Machine-learning estimates, not calculations

[ML-predicted hybrid DFT (HSE06)] 4H-SiC (P63mc), B on C's site next to interstitial Na: Eb for (B_C–Naᵢ) (q = +1) formed from B_C (q = 0) + Naᵢ (q = +1) (energy cost of separating the pair) = 0.46 eV
[surrogate hybrid DFT (HSE06)] monoclinic HfO2 (P21/c), La on Hf's site next to interstitial Ni: Eb for (La_Hf–Niᵢ) (q = -3) formed from La_Hf (q = -1) + Niᵢ (q = -2) (energy cost of separating the pair) = 0.09 eV
[ML-estimated hybrid DFT (HSE06)] hexagonal GaN, defect pair of Re substituting for Ga and Be substituting for Ga: Eb for (Be_Ga–Re_Ga) (q = -1) formed from Be_Ga (q = -1) + Re_Ga (q = 0) (energy cost of separating the pair) = 0.19 eV
[ML-estimated hybrid DFT (HSE06)] alpha-quartz SiO₂, defect pair of N at an interstitial site and Ge substituting for Si: Eb for (Ge_Si–Nᵢ) (q = +1) formed from Ge_Si (q = 0) + Nᵢ (q = +1) (energy cost of separating the pair) = 0.12 eV